| Formula | Symmetry | System | Method | Remark | Result |
|---|---|---|---|---|---|
| tetragonal Pb₂ZrTiO₆ (110) [perovskite (100)] on a cubic AlP (100) substrate | - | - | ML-r2SCAN+rVV10 with HSE06 band edges | - | valence offset (film less substrate) -1.47 eV |
| Al4Sb3As | P-43m | neutral Sb vacancy, Sb-rich | ML-r2SCAN+rVV10 | - | formation energy 3.98 eV |
| triclinic CaNa₂F₆ | #2 | - | ML-r2SCAN+rVV10 | - | mean electron effective mass 8.9 electron masses |
| rhombohedral RbNdS₂ (0001) on a monoclinic As₂Se₃ (010) substrate | - | - | ML-r2SCAN+rVV10 with HSE06 band edges | 4f levels left out | valence offset (film less substrate) 1.10 eV |
| ML GeS contacted by In (001) | - | - | ML-r2SCAN+rVV10 | - | unrelaxed work of separation 0.46 J/m² |
| tetragonal BaCu₄O₄ | #125 | (100) facet | an ML model of the study of adsorption in HSE06+D4 (starting from r2SCAN+rVV10's structures) | - | adsorption energy of O by HSE06+D4 2.30 eV |
| triclinic Pt₂La₂O₇ | #2 | - | ML-r2SCAN+rVV10 | - | bulk modulus 143 GPa |
| SrVO₃/AlGaN₂ (0001) interface | - | - | ML-r2SCAN with HSE06 band edges | this method failed a lab check | electron barrier 1.02 eV |
| BiGaO₃–CaHfO₃ heterointerface, strained to BiSc₀.₅In₀.₅O₃ (001) | - | - | an ML model of a dielectric-dependent hybrid + spin-orbit coupling | this method failed a lab check | hole barrier from the first layer into the second 1.21 eV |
| AlMo on amorphous ZrO2 | - | - | ML-r²SCAN | a learned potential made the glass | unrelaxed work of separation 2.27 J/m² |
| a-Si–Sc–Ti–O–N (23.1 at.% Si, 12.3 at.% Sc, 3.1 at.% Ti, 42.4 at.% O and 19 at.% N) | - | - | an ML model of a learned potential | - | density 3.04 g/cm³ |
| orthorhombic Fe₃B | #63 | neutral iron vacancy, Fe-rich | ML-r²SCAN | - | formation energy 1.86 eV |
| PtIrSe2 | Fm-3m | - | ML-r²SCAN | - | predicted band gap 0.00 eV |
| orthorhombic Y₅AgAlBi | #69 | - | ML-HSE | - | predicted band gap 0.00 eV |
| cubic MgZnSn | #216 | - | ML-GGA-PBEsol | - | shear modulus 30.1 GPa |
| monoclinic NbV₃S₈ | #8 | - | ML-r2SCAN+rVV10 | - | shear modulus 26.8 GPa |